Estimates for ideal, clean interfaces

With ML-estimated r2SCAN+rVV10, we obtain for Pnma PdSi(011) on Im-3m Ra(110) an interfacial work of separation of 1.94 J m⁻².

With ML-estimated r2SCAN+rVV10, we obtain for P63/mmc NiAs(10-10) on P63/mmc Mg(10-11) an interfacial work of separation of 2 J m⁻².

With ML-estimated r2SCAN+rVV10, we obtain for tetragonal barium titanate (210) on a strontium pyroniobate (010) substrate an interfacial work of separation of 0.98 J m⁻².

Calculations on triiron aluminide (100) on a LiC(011) substrate with ML-estimated r2SCAN+rVV10 (remark: this method failed a lab check: work of separation) yield an interfacial work of separation of 1.95 J m⁻².